Estimates, from a fitted model

# ML-estimated static dielectric constant ε_s; ML-estimated bulk modulus [GPa]; ML-estimated band gap [eV]; ML-estimated volume per atom [Å³]
Na2Ag3AsSe4: 16.0 34.4 1.65 23.6
Ba0.5Sr1.5HoNbCe0.018O6.04 (Fm-3m): 35.5 142 3.88 14.41
CuH6Ti3N4O4: 17.1 61 2.29 9.51
neodymium titanium niobium oxide NdTiNbO6: 34.7 139 3.54 12.72
Sr2SnGe2O7: 13.5 69 3.92 15.76
Ge2MnH4O6: 7.1 53 3.96 11.03
lutetium bromide LuBr3: 6.7 17.7 5.25 33.2
magnesium neodymium oxide MgNd2O4 (Pnma): 22.3 136 5.00 13.33
RbSbO3: 8.6 68 4.06 16.20
holmium tantalum titanium sulfide Ho3Ta3Ti4S20: 44.9 53 0.74 20.5
calcium niobium silver fluoride CaNbAgF8: 9.1 41.6 4.14 13.84
CdHg8Te6Se3: 19.6 47.5 0.21 31.7
CuBr0.92Cl0.08: 7.3 37.4 2.97 23.1
W0.7Mo0.3S2: 11.5 55 2.05 17.77
Zn2Mo3N8: 16.8 126 1.66 12.34
magnesium iron oxide Mg0.97Fe0.03O: 10.4 166 5.21 9.36
ordered Hf0.5Ti0.5S2: 71 40.6 1.04 20.7
CeTiSbO6: 24.2 138 2.49 13.07
lead titanium hafnium oxide PbTi0.17Hf0.83O3: 111 112 3.68 14.00
iron titanium oxide Fe1.47Ti0.53O3: 26.3 185 1.81 10.57
Ba2TbTa0.03Nb0.97Ce0.018O6.036: 41.1 144 3.73 15.20
TiErBr7: 7.4 12.3 2.05 32.2
cerium niobium bismuth oxide Ce3NbBi4O13: 43.1 88 2.47 15.28
CaMo0.8O4S0.2: 9.7 76 4.29 13.04